Estimates for ideal, clean interfaces

formula  method  remark  result
Ag(001) on Ca-ended CaTiO3(010) (orthorhombic perovskite structure)  ML-estimated r²SCAN+rVV10  this method failed a lab check: a work of adhesion's change between two substrates  interfacial cleavage energy 0.72 J/m2
R-3m NaInS2(10-14)/P4_2/nmc HfO2(001) interface  ML-estimated r²SCAN+rVV10  -  work of separation (WoS) 0.61 J/m2
F-43m AlAs(110)/Pbam Ca2SnO4(010) interface  ML-estimated r²SCAN+rVV10  -  work of separation (WoS) 2.18 J/m2
Cmcm ScGe2(021)/Im-3m Mo(110) interface  ML-estimated r²SCAN+rVV10  -  work of separation (WoS) 3.49 J/m2
R-3m CuAlO2(01-12) on P4/nmm LaOCl(001)  ML-estimated r²SCAN+rVV10  -  work of separation (WoS) 0.43 J/m2
R-3m NiCl2(0001) on F-43m BAs(111)B  ML-estimated r²SCAN+rVV10  -  work of separation (WoS) 0.27 J/m2
I4/mmm Sr3Ti2O7(001)/P-43m Cu3TaS4(100) interface  ML-estimated r²SCAN+rVV10  -  work of separation (WoS) 1.02 J/m2
I4_1/amd YSi2(101)/Pm-3m Ba3SnO(100) interface  ML-estimated r²SCAN+rVV10  -  work of separation (WoS) 1.39 J/m2
P4mm BaTiO3(100)/P6_3mc PbI2(0001) interface  ML-estimated r²SCAN+rVV10  -  work of separation (WoS) 0.37 J/m2
interface between Ni(111) and wolframite-structured InTaO4(010)  ML-estimated r²SCAN+rVV10  this method failed a lab check: a work of adhesion's change between two substrates  interfacial cleavage energy 1.75 J/m2
P6/mmm ScB2(0001) on Pn-3m Cu2O(111)  ML-estimated r²SCAN+rVV10  this method failed a lab check: work of separation  work of separation (WoS) 4.9 J/m2
P6/mmm YSi2(10-10) on R32 Ni3S2(01-12)  ML-estimated r²SCAN+rVV10  -  work of separation (WoS) 2.58 J/m2
interface between CuPd(110) and rock salt-structured BaO(001)  ML-estimated r²SCAN+rVV10  this method failed a lab check: a work of adhesion's change between two substrates  interfacial cleavage energy 1.02 J/m2
Pm-3m HoRh(111)/Fm-3m Al(100) interface  ML-estimated r²SCAN+rVV10  -  work of separation (WoS) 3.49 J/m2
I4/mmm Sr2ZnN2(110)/Fm-3m MgSe(100) interface  ML-estimated r²SCAN+rVV10  -  work of separation (WoS) 0.68 J/m2
Fm-3m Cs2SnCl6(100) on Pca21 ZrO2(100)  ML-estimated r²SCAN+rVV10  -  work of separation (WoS) 0.29 J/m2